Estimated by a model fitted to DFT

crystal	symmetry	system	theory	remark	result
tetragonal SrTiO3	I4/mcm	F_O-N_O complex	estimated HSE06	shallow levels aren't counted	location of ε(+5/+3) above the valence band edge 1.41 eV
Y2O3	Ia-3	I on interstitial sites in charge state +1, bixbyite	surrogate r2SCAN	-	activation energy for migration 1.27 eV
polar orthorhombic HfO2	Pca21	Se on O's site next to Ti on Hf's site	ML-predicted HSE06	shallow levels aren't counted	ε(+2/0) above the valence band maximum 1.87 eV
cubic In2O3	-	substitutional Mo on the In site adjacent to Be occupying one In site	surrogate HSE06	-	binding energy in the neutral charge state 2.21 eV
wurtzite AlN	-	Nb-on-Al substitution adjacent to an extra H atom between lattice sites	ML-estimated HSE06	-	binding energy (positive if they attract) (between neutral defects) 3.01 eV
diamond cubic Si	-	Ge_Si-Mn_i pair	surrogate HSE06	-	fixed-charge binding energy for Ge_Si(0) + Mn_i(0) → Ge_Si–Mn_i(0) 0.02 eV
wurtzite GaN	-	Mn_Ga-Ni_i complex	ML-predicted HSE06	-	binding energy (positive if they attract) (between neutral defects) 1.57 eV
beta-Ga2O3	-	vacancy on the Ga site beside La in place of one Ga atom	ML-HSE06	shallow levels aren't counted	ε(-1/-2) referenced to the valence band edge 2.25 eV
anatase TiO2	I41/amd	boron on the titanium site paired with zirconium at a titanium site	ML-predicted HSE06	shallow levels aren't counted	transition level below conduction band (0/-1) 2.7 eV
ZrO2	P42/nmc	Ag migration by the interstitial mechanism, tetragonal, charge +2	ML-predicted HSE06	-	migration barrier 1.92 eV
4H-SiC	P63mc	V_C vacancy beside Sb at a C site	estimated HSE06	shallow levels aren't counted	+3/+1 ionization level above the VBM 1.07 eV
zinc-blende GaAs	-	Mn_i interstitial beside Ga replacing an As atom	ML-predicted HSE06	shallow levels aren't counted	thermodynamic charge transition level (0/-1) from the valence band 0.94 eV